Estimates, from a fitted model

For each compound: ML-estimated band gap [eV]; ML-estimated room-temperature thermal conductivity [W/(m K)]; ML-estimated shear modulus [GPa]; ML-estimated modulus of compression [GPa]
Cu5Cs6S6 (C2/m), 2.25 0.83 9.1 20
Sb0.21Al0.79P, 1.23 5.3 43.0 71
CsEuGeS4, 1.83 1.17 12.3 25
rubidium lutetium cadmium sulfide RbLuCdS3, 3.23 1.40 19.1 34
Mn0.1Ce0.9PdO3, 1.46 5.2 57 160
rubidium zirconium silver selenide Rb2ZrAg2Se4, 2.25 0.448 12.4 23
Sr2GeS4, 3.11 1.34 18.7 39
EuLuAgS3, 2.03 1.21 31.0 60